Surrogate-model predictions

1. TiB(101) (Pnma)/MgCO3(10-14) (R-3c) interface: ML-estimated r2SCAN+rVV10 (remark: this method failed a lab check: work of separation) ideal work of separation (W_sep) 1.45 J m⁻²
2. Pm-3m NdB6(111) on Fm-3m Au(100): ML-estimated r2SCAN+rVV10 ideal work of separation (W_sep) 1.93 J m⁻²
3. Pd3Sn(100) (Pm-3m)/YPd3(100) (Pm-3m) interface: ML-estimated r2SCAN+rVV10 ideal work of separation (W_sep) 4.15 J m⁻²
4. I4/mmm Gd2BiO2(101) on I41/a SrZnF4(112): ML-estimated r2SCAN+rVV10 (remark: this method failed a lab check: work of separation) ideal work of separation (W_sep) 1.01 J m⁻²